Output of a DFT surrogate for known or invented materials (not calculations)

| crystal | space group | method | remark | result |
|---|---|---|---|---|
| Au(001) on top of Ti-terminated CaTiO3(010) (orthorhombic perovskite type) | - | ML-r²SCAN+rVV10 | this method failed a lab check | ideal work of separation 0.89 J/m^2 |
| amorphous Al28.3Y7.4B5.3O53.6N5.3 | - | ML-r²SCAN+rVV10 | a learned potential made the glass | per-atom formation energy -3.07 eV/atom |
| YZrNb2VC5 | P-3m1 | ML-PBEsol + SOC | - | electron-phonon resistivity at 300 K 69 uOhm cm |
| YScO3(100) on a ScN(100) substrate | - | ML-r²SCAN+rVV10 with HSE06 band edges | - | valence band offset (YScO3 relative to ScN) -2.72 eV |